Calculated results with some random noise added

compound & case & method & result \\
\hline
monoclinic HfO2 & Si on the Hf site next to an O vacancy & approximate HSE06 & reaction energy gain for Si_Hf(-1) + v_O(0) → Si_Hf–v_O(-1) 1.36 eV \\
beta-Ga2O3 & S_O-H_i complex & approximate HSE06 & binding energy at E_F = the conduction band's bottom 0.07 eV \\